Estimated by a model fitted to DFT

With estimated r²SCAN+rVV10, we obtain for trigonal NiTe2(0001) covered by cubic HfRu(110) a work of interfacial separation of 2.38 J m⁻².

Calculations on B2 VTc(111) covered by CsCl-type SmRh(111) with estimated r²SCAN+rVV10 yield a work of interfacial separation of 4.06 J m⁻².

With estimated r²SCAN+rVV10, we obtain for hexagonal TaSi2(10-10) covered by CsCl-type ThTe(110) a work of interfacial separation of 2.55 J m⁻².

Calculations on tetragonal Ba2ZnN2(101) covered by tetragonal PtS(100) with estimated r²SCAN+rVV10 yield a work of interfacial separation of 1.82 J m⁻².

With estimated r²SCAN+rVV10, we obtain for orthorhombic SiSe2(110) covered by AlB2-type YbSi2(11-21) (remark: this method failed a lab check: work of separation) a work of interfacial separation of 0.63 J m⁻².

With estimated r²SCAN+rVV10, we obtain for monoclinic In6S7(100) covered by α-Ti3AlC2(0001) (remark: this method failed a lab check: work of separation) a work of interfacial separation of 3.19 J m⁻².

With estimated r²SCAN+rVV10, we obtain for rock-salt PaN(100) covered by ε-Cu15Si4(100) a work of interfacial separation of 2.36 J m⁻².

With estimated r²SCAN+rVV10, we obtain for hexagonal WC(10-10) covered by cubic HoTl(100) a work of interfacial separation of 3.98 J m⁻².

Calculations on SiO2(101) [I-42d] covered by orthorhombic CrB(021) with estimated r²SCAN+rVV10 (remark: this method failed a lab check: work of separation) yield a work of interfacial separation of 2.44 J m⁻².

Calculations on F-43m GaSb(110) on F-43m InAs(110) with estimated r²SCAN+rVV10 yield a work of interfacial separation of 1.4 J m⁻².

With estimated r²SCAN+rVV10, we obtain for Fm-3m NiSi2(111) on R-3m AgScO2(0001) (remark: this method failed a lab check: work of separation) a work of interfacial separation of 1.99 J m⁻².

Calculations on Pm-3m LuMg(100) on Pm-3n Nb3Te(111) with estimated r²SCAN+rVV10 yield a work of interfacial separation of 3.1 J m⁻².

Calculations on tetragonal CsAuCl3(001) covered by β-W(100) with estimated r²SCAN+rVV10 (remark: this method failed a lab check: work of separation) yield a work of interfacial separation of 0.66 J m⁻².

Calculations on cubic NiAl(111) covered by cubic BaMoO3(100) with estimated r²SCAN+rVV10 yield a work of interfacial separation of 2.34 J m⁻².

Calculations on L21 Co2FeAl(110) covered by orthorhombic ScSi(010) with estimated r²SCAN+rVV10 yield a work of interfacial separation of 2.75 J m⁻².

With estimated r²SCAN+rVV10, we obtain for trigonal MgO2H2(0001) covered by orthorhombic KCuO2(010) a work of interfacial separation of 0.45 J m⁻².